Surrogate-model predictions

crystal  symmetry  case  theory  remark  result
wurtzite AlN  -  complex of magnesium at an aluminum site and an extra, interstitial iron atom  ML-HSE06  shallow levels aren't counted  (+1/0) level measured from the valence band maximum 1.83 eV
4H-SiC  P63mc  F_Si-Ga_Si pair  surrogate HSE06  shallow levels aren't counted  +1/0 level, VBM-referenced 1.06 eV
HfO2  Pca21  Cd_Hf-Co_i complex  ML-predicted HSE06  shallow levels aren't counted  transition level above valence band (+1/0) 2.14 eV
monoclinic ZrO2  -  Sn on Zr's site next to Sr on Zr's site  ML-predicted HSE06  shallow levels aren't counted  transition level above valence band (-2/-4) 4.57 eV
zinc-blende ZnS  -  first-neighbour pair formed by the Cl_S substitutional defect and substitutional B on the Zn site  ML-estimated HSE06  shallow levels aren't counted  +2/0 ionization level above the VBM 2.41 eV
sapphire (Al2O3)  -  Hf on Al's site next to Sr on Al's site  ML-HSE06  shallow levels aren't counted  ε(+2/+1) referenced to the valence band edge 0.49 eV
zinc-blende SiGe  -  Ta replacing a Ge atom beside C in place of one Si atom, an ordered alloy  ML-predicted HSE06  shallow levels aren't counted  ε(+1/0) − E_V 0.96 eV
wurtzite GaN  -  Cd on Ga's site next to La on Ga's site  surrogate HSE06  shallow levels aren't counted  +1/0 level relative to the VBM 0.1 eV
α-quartz SiO2  -  C at an O site next to interstitial O  estimated HSE06  shallow levels aren't counted  transition level above valence band (+1/0) 2.73 eV
zinc-blende GaAs  -  Cl occupying one As site in the first coordination shell of N at an interstitial site  surrogate HSE06  shallow levels aren't counted  transition level above valence band (+1/-1) 1.3 eV
molybdenite (MoS2)  P63/mmc  single Na atom replacing Mo adjacent to the P_Mo substitutional defect  ML-predicted HSE06  shallow levels aren't counted  transition level above valence band (0/-1) 0.08 eV
beta-Ga2O3  -  C on the O sublattice and the F interstitial on neighbouring sites  estimated HSE06  shallow levels aren't counted  +3/+1 thermodynamic level (from VBM) 2.48 eV